Estimates from a network trained on simulations for known or invented materials (not calculations).

With ML-r2SCAN, we obtain for TiNa3CsO4 in No. 2 a r2SCAN band gap without spin-orbit coupling of 4.23 eV.
Calculations on Sm3Y2Cu15B5 in Cm with ML-r2SCAN yield a Θ_D of 354 K.
With ML-r2SCAN, we obtain for IrTm3O in No. 63 a modulus of elasticity of 120 GPa.
Calculations on Y4Zr5Hf in No. 123 with ML-r2SCAN yield a minimum reflectance of the dip of 47.3 %.
With ML-r2SCAN+U, we obtain for PtScAcO6 in No. 149 an in-plane (ab) electron effective mass of 7.7 m0.
With ML-r2SCAN, we obtain for Pd2MnSb in Fm-3m a CIE L* of 73.0.
With ML-r2SCAN+U, we obtain for Ag3Cr4Tl8IF24 in No. 139 a predicted direct band gap of 2.41 eV.
Calculations on TiNa3Cl6 in No. 163 (absolute temperature 300 K) with ML-r2SCAN+U+rVV10 yield a median lifetime of the phonons responsible for heat conduction of 5.0 ps.
With ML-r2SCAN, we obtain for Ti2Al3Ga2 in C2/m a Re(ε) at 633 nm of 5.3.
With ML-r2SCAN, we obtain for SnGaTlMg4Th in No. 121 an absorptive part of the interband relative permittivity at 0.5 eV of 43.5.
Calculations on Ca3UCdO8 in P222 with ML-HSE06 yield an α_el of 22.5 Å³ per formula unit.
With ML-r2SCAN, we obtain for ScRhAl6 in P4/mmm a lowest plasmon frequency of 16.1 eV.
With ML-r2SCAN, we obtain for Au3Ti in No. 139 a D(E_F) of 0.544 per eV per atom.
With ML-r2SCAN, we obtain for CuGaLiNb in No. 119 a N(E_F) with SOC of 0.306 per eV per atom.
With ML-r2SCAN, we obtain for RuAlBa2O6 in No. 225 a vibrational Helmholtz free energy at 100 K of 59.5 meV/atom.
Calculations on ZrBe2La2O7 in No. 113 with ML-r2SCAN yield a cohesive energy of 6.90 eV per atom.
Calculations on ZnLaCsTe3 in No. 1 with ML-r2SCAN yield a Θ_D of 138 K.
Calculations on Mg3NiSbPd2 in No. 44 with ML-r2SCAN yield a D(E_F) of 0.377 per eV per atom.
With ML-r2SCAN+rVV10 shifted to the HSE06 gap, we obtain for Ge7H9NOS in No. 14 an ideal solar cell efficiency η (thickness L = 0.5 μm, direct absorption) of 8.5 %.
With ML-r2SCAN+U, we obtain for VTaMnO6 in No. 8 (absolute temperature 300 K) a constant-volume volumetric heat capacity ρc_v of 2.63 MJ/(m³ K).
With ML-r2SCAN+rVV10, we obtain for Ba2SiTe2S2 in No. 11 (absolute temperature 300 K) a κ_lat (c axis) of 1.44 W m-1 K-1.
With ML-r2SCAN, we obtain for the V_N (q = 0) defect in AlSiCN in No. 156 a ΔM_tot per vacancy of 1.031 μ_B.
With ML-r2SCAN, we obtain for Al6CrSiNi6W in Imm2 an absorptive part ε_2 of the interband dielectric function averaged from 800 to 2500 nm of 38.4.
With ML-HSE06, we obtain for the Mo_i defect in W3Mo3Zn2Se2O12 in No. 35 (remark: further charges may be stable) a (0/−1) thermodynamic transition level below the conduction band edge of 0.58 eV.
With ML-r2SCAN+rVV10, we obtain for Sn5Li2KBr3F18 in No. 129 a density of 4.28 g/cm3.
With ML-r2SCAN, we obtain for Ni4FeIn in No. 216 a lowest plasmon frequency of 11.6 eV.
Calculations on ZnRh2Sr in No. 166 with ML-r2SCAN yield a density of states at the Fermi energy of 0.712 per eV per atom.
With ML-r2SCAN, we obtain for Mn3CrSi22W7 in C222 an absorptive part ε_2 of the interband dielectric function averaged from 800 to 2500 nm of 10.4.
Calculations on Tc3Pd2Sc in No. 15 with ML-r2SCAN yield an absorptive part of the interband relative permittivity at 0.5 eV of 87.
Calculations on CsU3O9 in P6/mmm with ML-r2SCAN+U yield a modulus of elasticity of 128 GPa.
With ML-r2SCAN with spin–orbit coupling, we obtain for Ta4Ag2O11 in No. 167 a conduction-band spin splitting Δ_c of 0.0 meV.
Calculations on Ni25Be20Mg3Li2 in No. 12 with ML-r2SCAN yield an absorptive part ε_2 of the interband dielectric function averaged from 800 to 2500 nm of 35.1.